These calculated values have been blurred a little, so none is exact.

For migration of the Ca_Sc–V_Sc pair in bixbyite Sc2O3 (Ia-3, q=-4) (remark: The guest and the vacancy have formal charges of one sign, so they may repel, and be kept together only by the definition), the peak energy of the highest guest-atom jump at the approximate r²SCAN level of theory is about 2.18 eV.
Using approximate HSE06, we find that the peak energy of the highest guest-atom jump for migration of the F_O–V_O pair in corundum Al2O3 (R-3c, q=+3) (remark: The guest and the vacancy have formal charges of one sign, so they may repel, and be kept together only by the definition) is about 1.5 eV.
This section concerns migration of the Si_Ti–V_Ti pair in anatase TiO2 (I41/amd, q=-4), whose peak energy of the highest guest-atom jump in approximate HSE06 is about 1.42 eV.
Note that the approximate r²SCAN peak energy of the highest guest-atom jump for migration of the Mn_Mo–V_Mo pair in bcc Mo (Im-3m) is 0.74 eV.
The peak energy of the highest guest-atom jump for migration of the N_O–V_O pair in β-Ga2O3 (C2/m, q=-1), according to approximate HSE06, is 3.6 eV.
Approximate HSE06 predicts the peak energy of the highest guest-atom jump for migration of the Ti_Ga–V_Ga pair in zinc-blende GaP (F-43m, q=-2) to be 0.7 eV.
The short answer is that the approximate r²SCAN peak energy of the highest guest-atom jump for migration of the Al_Hf–V_Hf pair in monoclinic HfO2 (P21/c, q=-5) (remark: The guest and the vacancy have formal charges of one sign, so they may repel, and be kept together only by the definition) is about 1.09 eV.
Turning to migration of the Ca_Al–V_Al pair in corundum Al2O3 (R-3c, q=-4) (remark: 2 of the search's elastic bands or relaxations gave no result, which could hide a lower path; The guest and the vacancy have formal charges of one sign, so they may repel, and be kept together only by the definition), the approximate HSE06 peak energy of the highest guest-atom jump amounts to about 3.03 eV.
We report the approximate r²SCAN peak energy of the highest guest-atom jump for migration of the Re_Ag–V_Ag pair in fcc Ag (Fm-3m) (remark: The lowest form has the vacancy as far from the guest as the definition allows, so they may repel, and be kept together only by the definition) as about 1.2 eV.
If you need the peak energy of the highest guest-atom jump for migration of the Hf_Y–V_Y pair in rhombohedral YOF (R-3m, q=-2), approximate HSE06 gives 2.55 eV.
Within the approximate HSE06 approximation, the peak energy of the highest guest-atom jump for migration of the F_O–V_O pair in bixbyite Sc2O3 (Ia-3, q=+3) (remark: The guest and the vacancy have formal charges of one sign, so they may repel, and be kept together only by the definition) takes the value about 0.7 eV.
At the approximate HSE06 level, the peak energy of the highest guest-atom jump for migration of the As_N–V_N pair in β-Si3N4 (P63/m, q=+1) is 4.10 eV.
Approximate r²SCAN predicts the peak energy of the highest guest-atom jump for P migration by the vacancy mechanism in GaAs (F-43m, zinc-blende, on As's site, paired with a vacancy of As, charge +1) to be 2.92 eV.
Estimated peak energy of the highest guest-atom jump for migration of the Sb_As–V_As pair in zinc-blende AlAs (F-43m, q=+1) (remark: The lowest form's or the saddle's largest moves, in the smaller cell and then in HSE06, add up to over 0.8 Å, so HSE06's value is less sure) (approximate HSE06): about 2.15 eV.
With approximate r²SCAN, the peak energy of the highest guest-atom jump for Ti migration by the vacancy mechanism in GeO2 (P42/mnm, rutile, on Ge's site, paired with a vacancy of Ge, charge -4) is about 3.37 eV.
The approximate r²SCAN data give the peak energy of the highest guest-atom jump for migration of the Sn_La–V_La pair in hexagonal La2O3 (P-3m1, q=-2) as 1.1 eV.
As for migration of the Si_Cd–V_Cd pair in zinc-blende CdTe (F-43m, q=0), the peak energy of the highest guest-atom jump with approximate r²SCAN comes out at 2.4 eV.
In approximate r²SCAN, the peak energy of the highest guest-atom jump associated with migration of the In_Zn–V_Zn pair in zinc-blende ZnS (F-43m, q=-1) is about 1.32 eV.
